compound  symmetry  case  theory  remark  result
ZrMn10Ga24B4Os  Amm2, no. 38  -  ML-r2SCAN  -  formation enthalpy -0.16 eV per atom
BaYCuO3  P3m1, no. 156  -  ML-r2SCAN  without LO-TO splitting  maximum zone-center phonon frequency (no LO-TO splitting) 669 cm⁻¹
Ta2FeB2  P4/mbm, no. 127  -  ML-PBEsol + SOC  -  electron-phonon resistivity at 300 K 39.0 uOhm cm
Pt7Sn  Fm-3m, no. 225  (110) surface  ML-r2SCAN  -  workfunction 5.07 eV
IrCu7  Fm-3m, no. 225  -  ML-r2SCAN  -  formation enthalpy 0.05 eV per atom
Mo2(SeO4)(TeO3)2  C2/c, no. 15  -  ML-r2SCAN  -  hole effective mass 2.84 mₑ
In3Ga3P2C2N12  Ima2, no. 46  nitrogen self-interstitial (N_i)  ML-r²SCAN with HSE06 band edges  further charges may be stable  donor level (+/0) above E_v 0.84 eV
ordered Mo0.5W0.5O2  P2/c, no. 13  (011) surface  ML-r2SCAN  -  ionisation energy 4.53 eV
Ag(001)/Mo-terminated MoC(0001)  -  -  ML-r²SCAN+rVV10  this method failed a lab check  interface separation energy 2.91 J/m²
Fm-3m ThO2(111)/R-3c AlF3(10-14) stack  -  -  ML-r²SCAN+rVV10 with HSE06 band edges  -  valence-band edge of the film above that of the substrate 3.96 eV
Zr6TaMo2C7  Pnnm, no. 58  -  ML-r2SCAN  -  plasma energy 2.64 eV
ordered BeSe0.5S0.5  P-42c, no. 112  vacant sulfur site (VS)  ML-r²SCAN+rVV10 with HSE06 band edges  further charges may be stable  acceptor ionization energy (0/-) 3.23 eV
TaReGe  P21/m  -  ML-r2SCAN  -  estimated band gap 0.00 eV
CuCo4InS8  P3m1, no. 156  -  ML-r²SCAN and r²SCAN+rVV10  -  static dielectric constant ε_0 16.0
Ba4SbAsO  I4mm, no. 107  vacant antimony site (VSb)  ML-HSE06  further charges may be stable  donor level (+/0) above E_v 1.32 eV
Ti6SiC3  P21/m, no. 11  -  ML-r²SCAN, quasi-harmonic to first order  -  average linear CTE at 300 K (r2SCAN) 6.4 ×10⁻⁶ K⁻¹
Hf9Zr3W4N24  P1, no. 1  -  ML-HSE06  -  clamped-ion dielectric permittivity ε(∞) 8.7
Ni2IrIn2  P2/m, no. 10  (001) surface  ML-r2SCAN  -  adsorption energy E_ads of O at the r2SCAN level 0.90 eV
Y2ReC2  Pnma, no. 62  neutral vacant rhenium site (VRe), Re-rich limit  ML-r2SCAN  -  defect formation energy 3.29 eV
BaSc8As4Se6  P21/m, no. 11  -  ML-r2SCAN  -  bulk elastic modulus 64 GPa
non-crystalline Ti0.61Zn0.23Si0.16O1.77  -  -  ML-r²SCAN+rVV10  a learned potential made the glass  modulus of elasticity 105 GPa
I-4 ZnIn2Se4(100)/Cmce KO(110)  -  -  ML-r²SCAN+rVV10  this method failed a lab check  work of separation per unit area 0.44 J/m²
SrMgF4  Cm, no. 8  -  ML-r²SCAN+rVV10  -  bulk elastic modulus 67 GPa
Fd-3m ZrMo2(110)/P21/c ZrO2(110)  -  -  ML-r²SCAN+rVV10 with HSE06 band edges  this method failed a lab check  n-type barrier height 1.07 eV